Estimates from a network trained on simulations for real and hypothetical materials.

P3 Sr1 (space group C2/m) / ML-r2SCAN meta-GGA / effective mass of electrons: 0.43 m_0
C18H26CuN4O4 (space group P-1) / ML-r2SCAN+rVV10 / effective mass of electrons: 25.5 m_0
Ac2 Ca1 H8 (space group Ama2) / ML-r2SCAN meta-GGA / effective mass of electrons: 0.82 m_0
F2 Zn1 (space group P2_12_12_1) / ML-r2SCAN meta-GGA / effective mass of electrons: 0.45 m_0
Ag1 O16 Sc2 Te4 (space group Pc) / ML-r2SCAN meta-GGA / effective mass of electrons: 4.4 m_0
Ba4TeSeSO (space group P-6) / ML-r2SCAN+rVV10 / effective mass of electrons: 0.52 m_0
Be3Zn5Si3PtO16 (space group P1) / ML-r2SCAN meta-GGA / effective mass of electrons: 4.4 m_0
Al2 O7 Si1 Sr2 (space group P2_1) / ML-r2SCAN meta-GGA / effective mass of electrons: 0.46 m_0
Ca1 La2 O6 Zr1 (space group R3) / ML-r2SCAN+U / effective mass of electrons: 2.68 m_0
As1 Ba3 Na3 Sb2 (space group P-62m) / ML-r2SCAN+rVV10 / effective mass of electrons: 0.35 m_0
As2 Ni1 O8 Ti2 (space group P6_3/mmc) / ML-r2SCAN+U / effective mass of electrons: 3.0 m_0
As2 C3 O11 (space group P2_1/c) / ML-r2SCAN meta-GGA / effective mass of electrons: 1.50 m_0
NaLuF4 (space group P3) / ML-r2SCAN meta-GGA / effective mass of electrons: 0.56 m_0
Ag2 F6 Ga1 Pd1 (space group Immm) / ML-r2SCAN meta-GGA / effective mass of electrons: 2.23 m_0
KCrF4 (space group I4/mcm) / ML-r2SCAN meta-GGA / effective mass of electrons: 3.6 m_0
Ag1 Ca3 F20 Hf3 (space group P6_3/m) / ML-r2SCAN meta-GGA / effective mass of electrons: 3.1 m_0
In2 Se4 Sr1 (space group P4/ncc) / ML-r2SCAN+rVV10 / effective mass of electrons: 0.264 m_0
Rb3K3P2 (space group P3m1) / ML-r2SCAN+rVV10 / effective mass of electrons: 0.205 m_0
Mo9WO25 (space group C2) / ML-HSE06 hybrid DFT / effective mass of electrons: 1.48 m_0
Ge2 I4 Mg1 O12 Sr1 Zr2 (space group Cm) / ML-r2SCAN+U / effective mass of electrons: 0.64 m_0
ZnAl6SiP8 (space group P3m1) / ML-r2SCAN+rVV10 / effective mass of electrons: 0.41 m_0
C17 F13 N1 O1 (space group P-1) / ML-r2SCAN+rVV10 / effective mass of electrons: 5.1 m_0
Ni7 O18 Zn7 Zr2 (space group I4/mmm) / ML-r2SCAN+U / effective mass of electrons: 0.37 m_0
Ca2 Mo3 O8 (space group P-1) / ML-r2SCAN+U / effective mass of electrons: 7.8 m_0
CaCr7Ti6O24 (space group P1) / ML-r2SCAN meta-GGA / effective mass of electrons: 9.4 m_0
Cs4 Fe1 Ga3 S8 (space group P1) / ML-r2SCAN meta-GGA / effective mass of electrons: 25.9 m_0
Ba3PbTiMoO9 (space group P63mc) / ML-r2SCAN meta-GGA / effective mass of electrons: 3.8 m_0
Li2Si3O7 (space group Pbcm) / ML-r2SCAN meta-GGA / effective mass of electrons: 0.57 m_0
Al2 Be1 Se4 (space group Pnma) / ML-r2SCAN+rVV10 / effective mass of electrons: 0.45 m_0
Cl1 Cu2 O4 Ta1 (space group P-1) / ML-r2SCAN+U / effective mass of electrons: 6.6 m_0
Cr3P2H17C3NO2 (space group P-1) / ML-r2SCAN meta-GGA / effective mass of electrons: 7.9 m_0
Bi1 H1 Mg1 O2 (space group P4mm) / ML-r2SCAN meta-GGA / effective mass of electrons: 0.34 m_0